ML estimates for materials that may not exist:

Compound & Space group & Case & Theory & 4ph percentage of the scattering rate of heat-carrying modes \\
\hline
NbMo2O6 & Pc & at 300 K & ML-r2SCAN+U & 2.92 \\
trigonal MgZn$_3$Se$_3$O & P-31m & at 300 K & ML-DFT-r2SCAN & 13.6 \\
ZnSr2F6 & P42/mnm & at 300 K & ML-r2SCAN+U & 18.5 \\
orthorhombic RhVO$_4$ & Cmcm & at 300 K & ML-DFT-r2SCAN & 3.47 \\
La3CuSiO7 & P63 & at 300 K & ML-DFT-r2SCAN & 6.6 \\
tetragonal MgCo$_2$F$_6$ & P4$_2$/mnm & at 300 K & ML-r2SCAN+U & 9.7 \\
monoclinic YCd$_2$AgAs$_3$Br$_5$ & P2$_1$/m & at 300 K & ML-r2SCAN+rVV10 & 22.6 \\
orthorhombic TiPb$_7$O$_{16}$ & Immm & at 300 K & ML-DFT-r2SCAN & 8.8 \\
Mn2GaSbN4 & Pmn21 & at 300 K & ML-DFT-r2SCAN & 5.01 \\
IrAs3 & Im-3 & at 300 K & ML-DFT-r2SCAN & 2.74 \\
triclinic Ca$_3$Ge$_2$B$_6$O$_{16}$ & P-1 & at 300 K & ML-DFT-r2SCAN & 8.6 \\
tetragonal YSc(PO$_4$)$_2$ & I-4m2 & at 300 K & ML-DFT-r2SCAN & 5.11 \\